| compound | space group | case | functional | remark | result |
|---|---|---|---|---|---|
| hexagonal Ta$_4$GeN$_2$As | P$\bar{6}$m2 | - | ML-r2SCAN | - | reflectance at a wavelength of 550 nm 56 % |
| cubic CaSe | Fm$\bar{3}$m | Se interstitial, optimal growth conditions for forming the defect | ML-r²SCAN+rVV10 with HSE06 band edges | further charges may be stable | E$_f$(q = +1, E$_F$ = E$_{VBM}$) 1.9 eV |